Formula, Symmetry, System, Method, Remark, Result
AgScCaPo3, P2_1/m, "scandium vacancy defect (VSc), optimal growth conditions for forming the defect", ML-r²SCAN with HSE06 band edges, further charges may be stable, defect formation energy with EF halfway between the VBM and CBM 0.7 eV
GeS, Pnma, "Sb on Ge's site, in the growth that favours it most", ML-r²SCAN+rVV10 with HSE06 band edges, further charges may be stable, defect formation energy with EF halfway between the VBM and CBM 0.7 eV
WZnCa2O6, C2/m, "oxygen vacancy defect (VO), optimal growth conditions for forming the defect", ML-r²SCAN with HSE06 band edges, further charges may be stable, defect formation energy with EF halfway between the VBM and CBM -0.1 eV
GaSiHS, Pnma, "gallium vacancy defect (VGa), optimal growth conditions for forming the defect", ML-r²SCAN+rVV10 with HSE06 band edges, further charges may be stable, defect formation energy with EF halfway between the VBM and CBM 2.2 eV
Be2Si2As3P, C2, "Se on As's site, in the growth that favours it most", ML-r²SCAN with HSE06 band edges, further charges may be stable, defect formation energy with EF halfway between the VBM and CBM 0.8 eV
CaTi2O5, Pbam, "Cl on O's site, in the growth that favours it most", ML-r²SCAN with HSE06 band edges, further charges may be stable, defect formation energy with EF halfway between the VBM and CBM 0.2 eV
ZrSiO4, P3121, Al on Si's site, "an ML model of the study of a defect (r²SCAN, against HSE06's band edges, with one trapped carrier's self-interaction removed)", further charges may be stable, ΔEf of the defect at midgap under optimal growth conditions for its formation 0.5 eV
BeSiP2, P-4m2, "beryllium vacancy defect (VBe), optimal growth conditions for forming the defect", ML-r²SCAN with HSE06 band edges, further charges may be stable, defect formation energy with EF halfway between the VBM and CBM 2.5 eV
ZrS2, P-3m1, F on S's site, "an ML model of the study of a defect (r²SCAN+rVV10, against HSE06's band edges)", further charges may be stable, ΔEf of the defect at midgap under optimal growth conditions for its formation 0.2 eV
ordered Mg0.5Hg0.25Cd0.25S, I-42m, "aluminum atom occupying a magnesium lattice site (AlMg), optimal growth conditions for forming the defect", ML-r²SCAN with HSE06 band edges, further charges may be stable, defect formation energy with EF halfway between the VBM and CBM -0.3 eV
ZnMn2GeSe3S, Cm, "zinc vacancy defect (VZn), optimal growth conditions for forming the defect", ML-r²SCAN+rVV10 with HSE06 band edges, further charges may be stable, defect formation energy with EF halfway between the VBM and CBM 0.4 eV
InSc2Li9Te9, P-3, "vanadium atom occupying a lithium lattice site, optimal growth conditions for forming the defect", ML-r²SCAN with HSE06 band edges, further charges may be stable, defect formation energy with EF halfway between the VBM and CBM 1.1 eV
CdNaGeAs2, P-1, "germanium self-interstitial (Ge_i), optimal growth conditions for forming the defect", ML-r²SCAN with HSE06 band edges, further charges may be stable, defect formation energy with EF halfway between the VBM and CBM 1.8 eV
magnesium telluride, P6_3/mmc, calcium atom occupying a magnesium lattice site (CaMg), "an ML model of the study of a defect (r²SCAN+rVV10, against HSE06's band edges)", further charges may be stable, ΔEf of the defect at midgap under optimal growth conditions for its formation 0.2 eV
LaAl3P4, P-43m, "interstitial P, in the growth that favours it most", ML-r²SCAN with HSE06 band edges, further charges may be stable, defect formation energy with EF halfway between the VBM and CBM 1.7 eV
CdNiAgSiSe4, I-4, "cadmium-on-silver antisite (CdAg), optimal growth conditions for forming the defect", ML-r²SCAN with HSE06 band edges, further charges may be stable, defect formation energy with EF halfway between the VBM and CBM 0.3 eV
zinc silicate, R-3, iron atom occupying a zinc lattice site (FeZn), "an ML model of the study of a defect (r²SCAN, against HSE06's band edges)", further charges may be stable, ΔEf of the defect at midgap under optimal growth conditions for its formation 0.0 eV
Sb2O3, Pccn, "interstitial H, in the growth that favours it most", ML-r²SCAN with HSE06 band edges, further charges may be stable, defect formation energy with EF halfway between the VBM and CBM 0.7 eV
ordered Hg0.5Cd0.5Se0.5S0.5, Cc, "hydrogen interstitial (H_i), optimal growth conditions for forming the defect", ML-r²SCAN with HSE06 band edges, further charges may be stable, defect formation energy with EF halfway between the VBM and CBM 0.8 eV
RuP4, P-1, "C on P's site, in the growth that favours it most", ML-r²SCAN with HSE06 band edges, further charges may be stable, defect formation energy with EF halfway between the VBM and CBM 2.0 eV
TbNdCs2Te4, P2/c, "terbium vacancy defect (VTb), optimal growth conditions for forming the defect", ML-r²SCAN with HSE06 band edges, further charges may be stable, defect formation energy with EF halfway between the VBM and CBM 1.8 eV
ordered Al2CSe0.5S0.5, I-4, silicon atom occupying an aluminum lattice site (SiAl), "an ML model of the study of a defect (r²SCAN, against HSE06's band edges, with one trapped carrier's self-interaction removed)", further charges may be stable, ΔEf of the defect at midgap under optimal growth conditions for its formation 0.4 eV
Bi2OS2, P4/nmm, zinc interstitial (Zn_i), "an ML model of the study of a defect (r²SCAN+rVV10, against HSE06's band edges)", further charges may be stable, ΔEf of the defect at midgap under optimal growth conditions for its formation 0.8 eV
Ta2Zn4O9, P2_1, "zinc-on-tantalum antisite (ZnTa), optimal growth conditions for forming the defect", ML-r²SCAN with HSE06 band edges, further charges may be stable, defect formation energy with EF halfway between the VBM and CBM 1.7 eV
LiBr·H2O, Cmcm, "bromine vacancy defect (VBr), optimal growth conditions for forming the defect", ML-r²SCAN with HSE06 band edges, further charges may be stable, defect formation energy with EF halfway between the VBM and CBM 1.2 eV
ZnLi2SiSe4, I-4, "silicon vacancy defect (VSi), optimal growth conditions for forming the defect", ML-r²SCAN+rVV10 with HSE06 band edges, further charges may be stable, defect formation energy with EF halfway between the VBM and CBM 2.4 eV
Ge3TeSe2, P3m1, "Rh on Se's site, in the growth that favours it most", ML-r²SCAN+rVV10 with HSE06 band edges, further charges may be stable, defect formation energy with EF halfway between the VBM and CBM 1.5 eV
Mg2SiO4, Imma, "N on O's site, in the growth that favours it most", ML-r²SCAN with HSE06 band edges, further charges may be stable, defect formation energy with EF halfway between the VBM and CBM 2.7 eV
LiNaKP7, F-43m, "promethium atom occupying a potassium lattice site (PmK), optimal growth conditions for forming the defect", ML-r²SCAN with HSE06 band edges, further charges may be stable, defect formation energy with EF halfway between the VBM and CBM 2.3 eV
SnTiO4, Cmmm, copper atom occupying a titanium lattice site (CuTi), "an ML model of the study of a defect (r²SCAN, against HSE06's band edges)", further charges may be stable, ΔEf of the defect at midgap under optimal growth conditions for its formation 1.7 eV
InPb2NaCl8, P2/m, "lead vacancy defect (VPb), optimal growth conditions for forming the defect", ML-r²SCAN+rVV10 with HSE06 band edges, further charges may be stable, defect formation energy with EF halfway between the VBM and CBM 0.8 eV
Cu2Tl4Ge3S9, I-43m, "germanium-on-copper antisite (GeCu), optimal growth conditions for forming the defect", ML-r²SCAN with HSE06 band edges, further charges may be stable, defect formation energy with EF halfway between the VBM and CBM 0.9 eV